Crystal  Symmetry  Functional  Remark  Result
Ca2HfTi3Rh6  P6/mmm  ML-r²SCAN  -  intensity reflection coefficient at 633 nm 54.0 %
TiVCu2Si4  P4mm  ML-r²SCAN  probably metallic, and in good metals electrons carry most of the heat  minimum phonon thermal conductivity 1.67 W/m·K
TlFe(VO4)2  C2/m  ML-r2SCAN+U shifted to the HSE06 gap  -  Abbe value 14.9